| formula | symmetry | system | theory | remark | result |
|---|---|---|---|---|---|
| orthorhombic Al$_{9}$Ru$_{2}$Y$_{3}$ | Immm | - | ML-DFT-r2SCAN | - | ħω_p 2.63 eV |
| Cs3RbTc2O8 | C2/m | - | ML-DFT-HSE06 | - | predicted energy gap 1.56 eV |
| TaBO$_{4}$ (100) [I4$_{1}$/amd] grown on PbS (100) [Fm$\bar{3}$m], lattice match 2 | - | - | ML-r²SCAN+rVV10 with HSE06 band edges | - | VBO (TaBO$_{4}$ relative to PbS) -3.98 eV |
| Sc2TiSnO6 | P-3 | (10-10) surface | ML-DFT-r2SCAN | - | surface energy per unit area 0.75 J m⁻² |
| CuCl (100) [F$\bar{4}$3m] grown on BiVO$_{4}$ (010) [Pbcn] | - | - | ML-r²SCAN+rVV10 with HSE06 band edges | - | VBO (CuCl relative to BiVO$_{4}$) 2.33 eV |
| CaRuIn4 | Pmma | - | ML-DFT-r2SCAN | - | ħω_p 3.54 eV |
| monoclinic Ba$_{5}$P$_{2}$O$_{12}$Se$_{2}$ | Pm | - | ML-DFT-r2SCAN | - | electron band mass 1.04 m_e |
| Cs2MnGeCl6 | Fm-3m | - | ML-r²SCAN+U+rVV10 | - | hole effective mass m$_{p}$* 0.92 m_e |
| GaAs–a-AlDyO$_{3}$ interface | - | - | ML-r²SCAN with hybrid band edges | a learned potential made the glass; this method failed a lab check; 4f levels left out | electron tunneling barrier 2.13 eV |
| trigonal Bi$_{3}$K$_{2}$RbS$_{6}$ | P$\bar{3}$m1 | - | ML-r²SCAN+rVV10 | - | bulk modulus B 44.5 GPa |
| rhombohedral Ga$_{3}$Lu$_{2}$Si | R$\bar{3}$m | - | ML-DFT-r2SCAN | - | bulk modulus B 92 GPa |
| tetragonal Au$_{12}$Fe$_{10}$Al$_{28}$La$_{3}$ | P4$_{2}$/nmc | - | ML-DFT-r2SCAN | - | E$_{f}$ -0.44 eV/atom |
| YScO$_{3}$/Ba$_{x}$Sr$_{1-x}$TiO$_{3}$ (x = 0.5) heterostructure, pseudomorphic on CaZr$_{0.5}$Ge$_{0.5}$O$_{3}$(001) | - | - | an ML model of a dielectric-dependent hybrid + spin-orbit coupling | this method failed a lab check | CBO (Ba$_{0.5}$Sr$_{0.5}$TiO$_{3}$ relative to YScO$_{3}$) -3.17 eV |
| BaF$_{2}$ (110) [Fm$\bar{3}$m] on top of BaPdS$_{2}$ (110) [Cmcm] | - | - | ML-r²SCAN+rVV10 | this method failed a lab check | ideal work of separation 0.57 J m⁻² |
| As impurity in Ti at T = 600 K | - | - | ML-DFT-r2SCAN | - | ΔG$_{seg}$ at grain boundaries -0.46 eV |
| amorphous Ge$_{0.31}$As$_{0.48}$Sb$_{0.08}$Te$_{0.13}$ | - | - | ML-r²SCAN+rVV10 | a learned potential made the glass | formation energy 0.10 eV/atom |